Estimates, from a fitted model

# ML-estimated formation enthalpy [eV/atom]; ML-estimated thermal conductivity [W/(m K)]
Sc3Se4: -1.9, 12.2
V2InCsO7: -2.3, 1.80
TaZnAs2: -0.43, 9.5
Co5S4: -0.47, 6.4
GeBi6O10: -1.4, 1.21
B5Pb3: 0.20, 17.0
Mn0.9Co0.1O0.91: -1.9, 4.09
WO: -1.1, 25.3
Sr2SiS4: -1.8, 1.25
Al2Ag3O6: -1.7, 4.68
CrCl1.25F0.75: -1.8, 1.99
Au2Eu: -0.75, 24.5
CaSi3: -0.29, 18.1
TlBr3 (space group R-3): -0.56, 0.420
EuGe2: -0.62, 8.1
NaCu2Te2 (space group I4/mmm): -0.41, 8.1
Bi2Se2.09Te0.91: -0.25, 0.99
Y3CaCsH12: -0.58, 2.42
LiSe2 (space group Fmmm): -0.66, 1.70
RhBr: -0.28, 6.8
Ni3Cr7: 0.03, 5.6
Hg0.7Sb0.3: 0.02, 8.0
CoAuO3: -0.74, 8.8
CoLuS3: -1.3, 2.84
AuK2Se2: -0.9, 0.95
Li4NF: -1.4, 4.10
PrSi5O8 (space group P2_1/c): -3.0, 3.11
EuLiO2: -2.9, 4.83
HgHBr: -0.30, 0.74
Rb2TeO4: -1.6, 1.53
MnHCl: -0.9, 3.61
BiZn2: 0.03, 11.6